Surrogate-model predictions

1. rhombohedral Ca2PI(10-14) covered by B27-TiB(210): ML-r²SCAN+rVV10 (remark: this method failed a lab check: work of separation) work of separation 1.3 J/m²
2. TiSi2-type RuAl2(111) covered by tetragonal FeNi(101): ML-r²SCAN+rVV10 (remark: this method failed a lab check: work of separation) work of separation 3.11 J/m²
3. monoclinic copper germanium sulfide (010) covered by rock-salt neodymium monotelluride (100): ML-r²SCAN+rVV10 (remark: this method failed a lab check: work of separation) work of separation 1.23 J/m²
4. I4/mmm NbPd3(101) on C2/c Pd5B2(100): ML-r²SCAN+rVV10 work of separation 4.47 J/m²